ML-r2SCAN predicts that tetragonal Cu5CaF8 [I-4, no. 82] has a single-crystal elastic constant C11 of 90 GPa.

ML-HSE06 predicts that trigonal Ta2ZnCa3O9(10-10) [P-3m1, no. 164] (from the bulk band edges) has an E_vac − E_CBM of 1.72 eV.